Crystal, Space group, System, Theory, Result
K2CeCl4F2, C2/m, -, ML-r2SCAN+rVV10 shifted to the HSE06 gap, static refractive index n(0) 1.7
Ge2K4O12Si3, R-3c, -, ML-r²SCAN, second-order elastic constant C12 69 GPa
Ta4MoC5, I4/m, -, ML-r²SCAN, E 545 GPa
C3CoSr, C2/m, -, ML-r²SCAN, phonon free energy at 50 K 86 meV/atom
NaHoO2, P21/c, at 300 K, ML-r²SCAN, heat-capacity-weighted anharmonic phonon linewidth as a percentage of frequency 2.5
Se3Te3Y4, Cm, -, ML-r2SCAN+rVV10 and r2SCAN, highest figure of merit for piezoelectric energy harvesting 0.4 GPa
CsMgRbSe2, P2_1/m, -, ML-r2SCAN+rVV10 shifted to the HSE06 gap, static refractive index n(0) 1.9
Ba4Zr4O11, P1, -, ML-r2SCAN shifted to the HSE06 gap, absorption coefficient at 589 nm from direct transitions 12 per μm